Values estimated by a neural network for real and hypothetical materials (not calculations).

crystal; space group; system; functional; remark; result
orthorhombic ZnPdPtO3 (zinc palladium platinum oxide); No. 59; -; ML-r2SCAN, quasi-harmonic to first order; -; mean linear thermal expansion coefficient at room temperature from r2SCAN 4.7 ppm/K
YN(100) on tetragonal ZrO2(001); -; -; ML-r2SCAN+rVV10 with HSE06 band edges; -; band offset VBM(YN) − VBM(ZrO2) 2.96 eV
Ag2MgSiO4; I-4; -; ML-r2SCAN meta-GGA; -; static dielectric constant κ 9.2
orthorhombic K2PrBr5 (potassium praseodymium bromide); No. 62; at 300 K; ML-r2SCAN+rVV10; -; phonon thermal conductivity of the isotopically pure crystal 0.54 W m⁻¹ K⁻¹
cubic La2Y9Zr3Ti6N20; No. 221; -; ML-r2SCAN meta-GGA; without LO-TO splitting; highest-frequency Γ mode without LO–TO splitting 668 cm^-1
In0.1875Ga0.8125As0.9375P0.0625/In0.3125Al0.25Ga0.4375As heterostructure, strained to GaAs (001); -; -; ML-HSE06+SOC; this method failed a lab check; band offset CBM(In0.3125Al0.25Ga0.4375As) − CBM(In0.1875Ga0.8125As0.9375P0.0625) 0.15 eV
ScAu on O-terminated diamond(001); -; -; ML-r2SCAN with HSE06 band edges; this method failed a lab check; barrier height Φ_Bn 3.66 eV
triclinic Cu5O2(VO4)2 (102); No. 2; -; ML-r2SCAN+U; -; IP 6.85 eV